Machine-learning estimates, not calculations

Crystal & Symmetry & System & Functional & Remark & Result \\
\hline
monoclinic zirconia & P2_1/c, #14 & Cl–Sr complex (Cl_{i}–Sr_{Zr}) & surrogate HSE06 & shallow levels aren't counted & trap level E_t − E_v (2-/3-) 3.95 eV \\
ZB gallium arsenide & - & Na–N complex (Na_{i}–N_{As}) & ML-estimated HSE06 & shallow levels aren't counted & trap level E_t − E_v (+/-) 1.22 eV \\
alpha-alumina & - & F–Ag complex (F_{i}–Ag_{Al}) & ML-predicted HSE06 & shallow levels aren't counted & trap level E_t − E_v (0/-) 1.28 eV \\
diamond cubic silicon & Fd-3m, #227 & Cu–Se complex (Cu_{i}–Se_{Si}) & surrogate HSE06 & shallow levels aren't counted & trap level E_t − E_v (+/0) 0.89 eV \\
monoclinic hafnium oxide & - & vacancy–N complex (V_{O}–N_{O}) & ML-HSE06 & shallow levels aren't counted & trap level E_t − E_v (+/0) 4.04 eV \\
Si2N2O & Cmc21 & P on N's site next to Sc on Si's site & ML-HSE06 & shallow levels aren't counted & trap level E_t − E_v (3+/+) 0.81 eV \\
hexagonal boron nitride & - & Ti–F complex (Ti_{B}–F_{N}) & estimated HSE06 & shallow levels aren't counted & trap level E_t − E_v (-/2-) 5.23 eV \\
2H-molybdenum disulfide & - & Ga–Fe complex (Ga_{S}–Fe_{Mo}) & ML-HSE06 & shallow levels aren't counted & trap level E_t − E_v (+/0) 0.32 eV \\
MgO (magnesium oxide) & Fm-3m, #225 & Ga–Cu complex (Ga_{O}–Cu_{Mg}) & ML-estimated HSE06 & shallow levels aren't counted & trap level E_t − E_v (0/-) 4.07 eV \\
zinc-blende aluminum arsenide & F-43m, #216 & C–B complex (C_{Al}–B_{Al}) & ML-estimated HSE06 & shallow levels aren't counted & trap level E_t − E_v (0/-) 1.62 eV \\
wurtzite gallium nitride & - & Sb–F complex (Sb_{Ga}–F_{N}) & surrogate HSE06 & shallow levels aren't counted & trap level E_t − E_v (4+/2+) 0.95 eV \\
HfZrO4 & Pc & Ag on Hf's site next to As on Hf's site, an ordered alloy & ML-predicted HSE06 & shallow levels aren't counted & trap level E_t − E_v (0/-) 1.45 eV \\
C (carbon) & Fd-3m, #227 & Ru–Bi complex (Ru_{C}–Bi_{C}) & ML-predicted HSE06 & shallow levels aren't counted & trap level E_t − E_v (+/0) 3.06 eV \\
HfSiO4 (hafnium silicate) & I4_1/amd, #141 & Y–Cu complex (Y_{Hf}–Cu_{Hf}) & ML-estimated HSE06 & shallow levels aren't counted & trap level E_t − E_v (+/0) 0.23 eV \\
quartz (silica) & P3_221, #154 & Sc–C complex (Sc_{Si}–C_{O}) & surrogate HSE06 & shallow levels aren't counted & trap level E_t − E_v (3+/+) 1.71 eV \\
cubic yttrium oxide & - & vacancy–Mo complex (V_{Y}–Mo_{Y}) & surrogate HSE06 & shallow levels aren't counted & trap level E_t − E_v (+/0) 0.98 eV \\
4H-silicon carbide & - & F–Al complex (F_{i}–Al_{C}) & surrogate HSE06 & shallow levels aren't counted & trap level E_t − E_v (0/-) 1.6 eV \\
beta-silicon nitride & P6_3/m, #176 & silicon–nitrogen divacancy (V_{Si}–V_{N}) & ML-predicted HSE06 & shallow levels aren't counted & trap level E_t − E_v (2+/+) 0.53 eV \\
InGaZnO4 & P2/m & N on O's site next to P on Zn's site, an ordered alloy & ML-estimated HSE06 & shallow levels aren't counted & trap level E_t − E_v (2+/+) 2.88 eV \\
alpha-quartz germanium dioxide & - & Cu–Hf complex (Cu_{i}–Hf_{Ge}) & ML-predicted HSE06 & shallow levels aren't counted & trap level E_t − E_v (+/-) 4.48 eV \\
tetragonal strontium titanate & - & vacancy–Si complex (V_{Sr}–Si_{Sr}) & surrogate HSE06 & shallow levels aren't counted & trap level E_t − E_v (2+/0) 0.6 eV \\
β-gallium oxide & - & interstitial vanadium neighboring Re on the Ga site & estimated HSE06 & shallow levels aren't counted & trap level E_t − E_v (3+/2+) 2.55 eV \\
zinc-blende ZnS & - & Ni–Ga complex (Ni_{Zn}–Ga_{Zn}) & estimated HSE06 & shallow levels aren't counted & trap level E_t − E_v (0/-) 2.66 eV \\
zinc-blende InP & F-43m & Ga on P's site next to S on P's site & ML-estimated HSE06 & shallow levels aren't counted & trap level E_t − E_v (2+/+) 0.26 eV \\